MoCaO$_{4}$ (space group Pbcn), oxygen vacancy defect ($\mathrm{Vac_{O}}$), optimal growth conditions for forming the defect; ML-r2SCAN with HSE06 band edges (remark: further charges may be stable); formation energy (E$_{F}$ = E$_{g}$/2) 0.25 eV
MgCa$_{2}$N$_{2}$ (space group Cmc2$_{1}$), substitutional lithium impurity at the magnesium site ($\mathrm{Li_{Mg}}$), optimal growth conditions for forming the defect; ML-r2SCAN+rVV10 with HSE06 band edges (remark: further charges may be stable); formation energy (E$_{F}$ = E$_{g}$/2) 0.58 eV
As$_{2}$O$_{3}$ (space group P2$_{1}$), interstitial hydrogen atom ($\mathrm{H_{i}}$); an ML model of the study of a defect (r2SCAN+rVV10, against HSE06's band edges, with one trapped carrier's self-interaction removed) (remark: further charges may be stable); defect formation energy at mid-gap under the most favorable growth conditions 1.37 eV
In$_{2}$ZnAg$_{2}$S$_{5}$ (space group Cm), substitutional hydrogen impurity at the sulfur site ($\mathrm{H_{S}}$); an ML model of the study of a defect (r2SCAN, against HSE06's band edges) (remark: further charges may be stable); defect formation energy at mid-gap under the most favorable growth conditions 1.33 eV
TmScTeO6 (space group P321), O vacancy, in the growth that favours it most; ML-r2SCAN with HSE06 band edges (remark: further charges may be stable); formation energy (E$_{F}$ = E$_{g}$/2) 1.90 eV
In$_{6}$S$_{7}$ (space group P2$_{1}$/m), substitutional bromine impurity at the sulfur site ($\mathrm{Br_{S}}$), optimal growth conditions for forming the defect; ML-r2SCAN with HSE06 band edges (remark: further charges may be stable); formation energy (E$_{F}$ = E$_{g}$/2) 0.33 eV
Sr2Ti7O16 (space group R-3), interstitial Ti, in the growth that favours it most; ML-r2SCAN with HSE06 band edges (remark: further charges may be stable); formation energy (E$_{F}$ = E$_{g}$/2) -2.72 eV
Ag$_{2}$GeS$_{3}$ (space group Cmc2$_{1}$), substitutional tin impurity at the germanium site ($\mathrm{Sn_{Ge}}$), optimal growth conditions for forming the defect; ML-r2SCAN with HSE06 band edges (remark: further charges may be stable); formation energy (E$_{F}$ = E$_{g}$/2) 0.20 eV
HgCaC$_{2}$O$_{6}$ (space group P2$_{1}$/m), native calcium interstitial ($\mathrm{Ca_{i}}$), optimal growth conditions for forming the defect; ML-r2SCAN with HSE06 band edges (remark: further charges may be stable); formation energy (E$_{F}$ = E$_{g}$/2) 3.82 eV
K2Rb4Ag12S9 (space group C2/c), Ag vacancy, in the growth that favours it most; ML-r2SCAN with HSE06 band edges (remark: further charges may be stable); formation energy (E$_{F}$ = E$_{g}$/2) 0.15 eV
Sc$_{4}$Hf$_{6}$Ho$_{2}$O$_{21}$ (space group Cc), interstitial bromine atom ($\mathrm{Br_{i}}$), optimal growth conditions for forming the defect; ML-r2SCAN with HSE06 band edges (remark: further charges may be stable); formation energy (E$_{F}$ = E$_{g}$/2) 5.33 eV
ZnRb$_{4}$As$_{2}$ (space group R$\bar{3}$m), zinc on the rubidium site ($\mathrm{Zn_{Rb}}$), optimal growth conditions for forming the defect; ML-r2SCAN+rVV10 with HSE06 band edges (remark: further charges may be stable); formation energy (E$_{F}$ = E$_{g}$/2) 1.48 eV